Estimates from a network trained on simulations for real and hypothetical materials (not simulated directly).

With ML-HSE06 hybrid DFT, we obtain for K3LuF6 (C2/m) an estimated band gap with spin-orbit coupling of 7.85 eV. With ML-r2SCAN+rVV10, we obtain for MgSn3As4 (Pmn21) an estimated band gap with spin-orbit coupling of 0.17 eV.